Neural-network predictions for possibly hypothetical materials:

At the ML-r²SCAN+rVV10 level, bilayer YOBr (remark: this method failed a lab check) shows an interlayer separation energy of 0.242 J/m². At the ML-r²SCAN+rVV10 level, bilayer TaCrTe4 (remark: this method failed a lab check) shows an interlayer separation energy of 0.351 J/m². At the ML-r²SCAN+rVV10 level, the MnSe2 homobilayer (remark: this method failed a lab check) shows an interlayer separation energy of 0.316 J/m². According to ML-r²SCAN+rVV10, the AuCoS3 homobilayer (remark: this method failed a lab check) has an interlayer separation energy of 0.423 J/m².